Estimates from a network trained on simulations (not simulated directly).

1. glassy (La₂O₃)₀.₅₅(HfO₂)₀.₃₂₆(SiO₂)₀.₁₂₄: ML-r²SCAN+rVV10 (remark: a learned potential made the glass) E_form -3.69 eV per atom
2. non-crystalline Ga₆₆Co₇B₂₇: ML-DFT-r2SCAN (remark: a learned potential made the glass) E_form 0.15 eV per atom
3. amorphous Si93Ca7 oxynitride with 64% N: ML-r²SCAN+rVV10 (remark: a learned potential made the glass) E_form -1.70 eV per atom
4. glassy (Al₂O₃)₀.₄₇₂(SiO₂)₀.₄₂₅(La₂O₃)₀.₀₆₃(Nb₂O₅)₀.₀₃₉: ML-r²SCAN+rVV10 (remark: a learned potential made the glass) E_form -3.17 eV per atom
5. non-crystalline Ir₆₅Hf₁₀Nb₇P₁₈: ML-DFT-r2SCAN (remark: a learned potential made the glass) E_form -0.44 eV per atom
6. glassy Zr₈₃Si₉N₈ (2.709 g/cc): ML-r²SCAN+rVV10 (remark: a learned potential made the glass) E_form -0.23 eV per atom
7. amorphous Si71Ca29 oxynitride with 29% N: ML-r²SCAN+rVV10 (remark: a learned potential made the glass) E_form -2.53 eV per atom
8. amorphous As26In6Te68: ML-r²SCAN+rVV10 (remark: a learned potential made the glass) E_form 0.06 eV per atom
9. glassy Si₀.₉₁Mg₀.₀₉O₀.₅₂₁N₀.₉₂₆: ML-r²SCAN+rVV10 (remark: a learned potential made the glass) E_form -1.67 eV per atom
10. glassy (HfO₂)₀.₄₅₅(MgO)₀.₂₈₄(Al₂O₃)₀.₁₃₆(TiO₂)₀.₁₂₅: ML-r²SCAN+rVV10 (remark: a learned potential made the glass) E_form -3.42 eV per atom
11. glassy W₁₁Si₅₇B₃₂: ML-DFT-r2SCAN (remark: a learned potential made the glass) E_form 0.28 eV per atom
12. glassy (GeO₂)₀.₅₉₃(Nb₂O₅)₀.₂₃₅(SiO₂)₀.₁₇₃: ML-r²SCAN+rVV10 (remark: a learned potential made the glass) E_form -2.33 eV per atom
13. glassy (La₂O₃)₀.₅₂(Bi₂O₃)₀.₄₈: ML-r²SCAN+rVV10 (remark: a learned potential made the glass) E_form -2.54 eV per atom
14. non-crystalline W₇₉C₂₁ (2.515 g/cc): ML-r²SCAN+rVV10 (remark: a learned potential made the glass) E_form 0.52 eV per atom
15. glassy Ag₂₃Te₇₇: ML-r²SCAN+rVV10 (remark: a learned potential made the glass) E_form 0.07 eV per atom
16. amorphous Zn53As47: ML-r²SCAN+rVV10 (remark: a learned potential made the glass) E_form -0.11 eV per atom